Ba3Sr4Zn4 [Immm] by ML-r²SCAN → C11 30 GPa
Sr3V2O18P4 [P-1] by ML-r²SCAN → C11 130 GPa
Pd4Ti [Cm] by ML-r²SCAN → C11 268 GPa
ScAg3P2S8 [C2/c] by ML-r²SCAN → C11 60 GPa
In7Au4Ba3 [C2/m] by ML-r²SCAN → C11 80 GPa
ZrTaGe2Sb2 [P4mm] by ML-r²SCAN → C11 227 GPa
CdLi2GeTe2Se2 [C2] by ML-r2SCAN+rVV10 → C11 47 GPa
Sc15Ga6Cu2Si9Au3 [Pmc21] by ML-r²SCAN → C11 188 GPa
NiLa6Se5 [P6/mmm] by ML-r²SCAN → C11 107 GPa
Sn4Sm3Li4 [Immm] by ML-r²SCAN → C11 109 GPa
AuNi3La4 [Pmm2] by ML-r²SCAN → C11 75 GPa
AgInTiTe3 [P-31m] by ML-r2SCAN+rVV10 → C11 67 GPa
MoZr2Hf2C5 [C2/m] by ML-r²SCAN → C11 507 GPa
Ga5Ag2Mg4 [P2/m] by ML-r²SCAN → C11 99 GPa
SmK2As2S7 [C2] by ML-r2SCAN+rVV10 → C11 41 GPa
Co2Fe2Ga2Zn3 [Immm] by ML-r²SCAN → C11 205 GPa
Zn2AuLa [Cmcm] by ML-r²SCAN → C11 119 GPa
Fe2Tl2Zr3La2N4 [P21/m] by ML-r²SCAN → C11 198 GPa
Ir6ZrGe4 [P-6m2] by ML-r²SCAN → C11 360 GPa
Ni2ZnGa [P4/mmm] by ML-r²SCAN → C11 198 GPa
Pt3AuSb4 [P2/m] by ML-r²SCAN → C11 164 GPa
Sr3SiGe7Pt6W6 [P1] by ML-r²SCAN → C11 227 GPa
Au3AsTe4 [Pmn21] by ML-r²SCAN → C11 61 GPa
Ga12IrTi4 [Im-3m] by ML-r²SCAN → C11 187 GPa
C2H6ZnO6 [P21/c] by ML-r2SCAN+rVV10 → C11 48 GPa
La4P2S [R-3m] by ML-r2SCAN+rVV10 → C11 110 GPa
ordered KCdI2.25Cl0.75 [Pm-3m] by ML-r2SCAN+rVV10 → C11 41 GPa
SnMn4AuSe8 [F-43m] by ML-r²SCAN → C11 73 GPa
ordered Mg1.5Zn7.5Fe3Co6W4 [C222] by ML-r²SCAN → C11 276 GPa
MnFe3C7 [Cmcm] by ML-r²SCAN → C11 433 GPa
Zn2Hf2CaGe2 [R-3m] by ML-r²SCAN → C11 183 GPa
Au2SbF8 [C2/m] by ML-r2SCAN+rVV10 → C11 65 GPa